Approximate values from a learned model for real and hypothetical materials:

At the ML-r²SCAN+rVV10 level, Sr5La5Ag5Te9Se6 (space group P-1) shows an electron effective mass of 0.86 electron masses.
At the ML-r2SCAN meta-GGA level, a crystalline Ta3YN4/amorphous ZrO2 gate stack, with 7 interfacial O atoms per nm² (remark: a learned potential made the glass) shows a unrelaxed work of separation of 4.35 J/m².